Estimated by a model fitted to DFT

| formula | symmetry | case | functional | remark | result |
|---|---|---|---|---|---|
| zinc-blende Si<sub>0.5</sub>Ge<sub>0.5</sub> | - | Ge vacancy complexed with N substituting for Ge (V<sub>Ge</sub>–N<sub>Ge</sub>), chemically ordered alloy | surrogate hybrid DFT (HSE06) | shallow levels aren't counted | transition level ε(0/+) measured from the VBM 0.04 eV |
| quartz (silicon dioxide) | #154 | Nb substituting for Si complexed with N substituting for O (Nb<sub>Si</sub>–N<sub>O</sub>) | ML-hybrid DFT (HSE06) | shallow levels aren't counted | transition level ε(0/+) measured from the VBM 1.72 eV |
| wurtzite gallium(III) nitride | - | Cl substituting for N complexed with Cl substituting for N (Cl<sub>N</sub>–Cl<sub>N</sub>) | ML-hybrid DFT (HSE06) | shallow levels aren't counted | transition level ε(0/2+) measured from the VBM 3.09 eV |
| rhombohedral perovskite LAO | - | Al vacancy complexed with S substituting for O (V<sub>Al</sub>–S<sub>O</sub>) | ML-estimated hybrid DFT (HSE06) | shallow levels aren't counted | transition level ε(3+/5+) measured from the VBM 1.12 eV |
| beta-gallium(III) oxide | #12 | Ni substituting for Ga complexed with N substituting for O (Ni<sub>Ga</sub>–N<sub>O</sub>) | estimated hybrid DFT (HSE06) | shallow levels aren't counted | transition level ε(4+/5+) measured from the VBM 0.4 eV |
| wurtzite ZnO | P63mc | Ga on Zn's site next to Sn on Zn's site | estimated hybrid DFT (HSE06) | shallow levels aren't counted | transition level ε(+/2+) measured from the VBM 2.09 eV |
| C-type scandia | - | P substituting for O complexed with In substituting for Sc (P<sub>O</sub>–In<sub>Sc</sub>) | surrogate hybrid DFT (HSE06) | shallow levels aren't counted | transition level ε(3+/5+) measured from the VBM 2.05 eV |
| 4H-SiC | P63mc | Ba on Si's site next to interstitial Si | surrogate hybrid DFT (HSE06) | shallow levels aren't counted | transition level ε(−/0) measured from the VBM 3.11 eV |
| rutile germania | #136 | Hf substituting for Ge complexed with Be substituting for Ge (Hf<sub>Ge</sub>–Be<sub>Ge</sub>) | estimated hybrid DFT (HSE06) | shallow levels aren't counted | transition level ε(2−/−) measured from the VBM 1.38 eV |
| germanium-I | - | substitutional Si complexed with substitutional La (Si<sub>Ge</sub>–La<sub>Ge</sub>) | ML-estimated hybrid DFT (HSE06) | shallow levels aren't counted | transition level ε(0/+) measured from the VBM 0.2 eV |
| c-indium(III) oxide | - | Zn substituting for In complexed with Sc substituting for In (Zn<sub>In</sub>–Sc<sub>In</sub>) | ML-hybrid DFT (HSE06) | shallow levels aren't counted | transition level ε(0/+) measured from the VBM 0.72 eV |
| monoclinic HfO2 | P21/c | Lu on Hf's site next to N on O's site | ML-predicted hybrid DFT (HSE06) | shallow levels aren't counted | transition level ε(2−/+) measured from the VBM 2.08 eV |
| monoclinic ZrO2 | P21/c | interstitial Cl next to interstitial Co | ML-hybrid DFT (HSE06) | shallow levels aren't counted | transition level ε(−/0) measured from the VBM 4.21 eV |
| A-lanthana | - | Ga substituting for O complexed with As substituting for La (Ga<sub>O</sub>–As<sub>La</sub>) | estimated hybrid DFT (HSE06) | shallow levels aren't counted | transition level ε(3+/5+) measured from the VBM 2.08 eV |
| theta-aluminum oxide | #12 | Zr substituting for Al complexed with C substituting for O (Zr<sub>Al</sub>–C<sub>O</sub>) | surrogate hybrid DFT (HSE06) | shallow levels aren't counted | transition level ε(0/+) measured from the VBM 2.77 eV |
| zircon (ZrSiO<sub>4</sub>) | - | Sr substituting for Si complexed with Ag substituting for Zr (Sr<sub>Si</sub>–Ag<sub>Zr</sub>) | ML-predicted hybrid DFT (HSE06) | shallow levels aren't counted | transition level ε(+/2+) measured from the VBM 0.17 eV |
| zinc-blende gallium(III) arsenide | #216 | interstitial vanadium atom complexed with Li substituting for Ga | ML-predicted hybrid DFT (HSE06) | shallow levels aren't counted | transition level ε(−/0) measured from the VBM 1.08 eV |
| h-boron nitride | - | B vacancy complexed with Ba substituting for B (V<sub>B</sub>–Ba<sub>B</sub>) | estimated hybrid DFT (HSE06) | shallow levels aren't counted | transition level ε(−/0) measured from the VBM 2.44 eV |
| rutile TiO2 | P42/mnm | N on O's site next to interstitial H | ML-predicted hybrid DFT (HSE06) | shallow levels aren't counted | transition level ε(6+/8+) measured from the VBM 0.63 eV |
| 2H-aluminum nitride | - | Si substituting for N complexed with Ga substituting for N (Si<sub>N</sub>–Ga<sub>N</sub>) | surrogate hybrid DFT (HSE06) | shallow levels aren't counted | transition level ε(2+/3+) measured from the VBM 1.25 eV |
| 2H-WSe2 | P63/mmc | Cl on Se's site next to Ti on W's site | estimated hybrid DFT (HSE06) | shallow levels aren't counted | transition level ε(−/0) measured from the VBM 0.25 eV |
| zinc-blende indium(III) phosphide | - | interstitial vanadium atom complexed with the In self-interstitial | ML-hybrid DFT (HSE06) | shallow levels aren't counted | transition level ε(2+/3+) measured from the VBM 0.32 eV |
| sinoite (disilicon dinitride oxide) | - | Be substituting for Si complexed with Al substituting for Si (Be<sub>Si</sub>–Al<sub>Si</sub>) | ML-hybrid DFT (HSE06) | shallow levels aren't counted | transition level ε(0/+) measured from the VBM 0.22 eV |
| cubic diamond (carbon) | - | interstitial N atom complexed with the C self-interstitial (N<sub>i</sub>–C<sub>i</sub>) | ML-hybrid DFT (HSE06) | shallow levels aren't counted | transition level ε(−/0) measured from the VBM 3.65 eV |
| cubic cerium dioxide | - | interstitial H atom complexed with Ca substituting for Ce (H<sub>i</sub>–Ca<sub>Ce</sub>) | ML-predicted hybrid DFT (HSE06) | shallow levels aren't counted | transition level ε(−/+) measured from the VBM 0.86 eV |
| ordered Hf<sub>0.5</sub>Zr<sub>0.5</sub>O<sub>2</sub> | #7 | Re substituting for Hf complexed with Ca substituting for Hf (Re<sub>Hf</sub>–Ca<sub>Hf</sub>), chemically ordered alloy | ML-hybrid DFT (HSE06) | shallow levels aren't counted | transition level ε(2−/−) measured from the VBM 4.04 eV |
| zinc-blende GaP | F-43m | Li on Ga's site next to Te on P's site | ML-hybrid DFT (HSE06) | shallow levels aren't counted | transition level ε(−/0) measured from the VBM 0.26 eV |
| HfSiO4 | I41/amd | Ge on Si's site next to interstitial C | ML-hybrid DFT (HSE06) | shallow levels aren't counted | transition level ε(2−/−) measured from the VBM 4.64 eV |
| Cu2O | Pn-3m | Ge on Cu's site next to Ta on Cu's site | ML-predicted hybrid DFT (HSE06) | shallow levels aren't counted | transition level ε(2+/3+) measured from the VBM 0.47 eV |
| beta-Si3N4 | P63/m | Hf on Si's site next to interstitial Cr | surrogate hybrid DFT (HSE06) | shallow levels aren't counted | transition level ε(0/+) measured from the VBM 3.23 eV |
| zinc-blende AlAs | F-43m | vacancy of Al next to interstitial H | estimated hybrid DFT (HSE06) | shallow levels aren't counted | transition level ε(2−/−) measured from the VBM 1.31 eV |
| diamond cubic silicon | #227 | interstitial Fe atom complexed with substitutional Pt (Fe<sub>i</sub>–Pt<sub>Si</sub>) | estimated hybrid DFT (HSE06) | shallow levels aren't counted | transition level ε(0/+) measured from the VBM 0.46 eV |